At the ML-r²SCAN+U, with HSE06's ε∞ level, HfAl12Mo3O20 [P-1] shows a static dielectric constant of 10.5.
At the ML-r²SCAN+rVV10 level, the HfSi(001)/BaS(100) interface (remark: this method failed a lab check) shows a work of separation of 0.91 J/m².
According to ML-r2SCAN meta-GGA, SrZn2Se3 [#63] has an electronic permittivity of 5.97.
At the ML-r²SCAN+rVV10 level, melt-quenched amorphous As19Ge31Sb7Te43 (remark: a learned potential made the glass) shows a density of 5.40 g/cm³.